Surrogate-model predictions

polar orthorhombic HfO2, Mg_Hf substitution paired with W substituting for Hf; estimated HSE06 (remark: shallow levels aren't counted); transition level for +3/+2 relative to the VBM 0.41 eV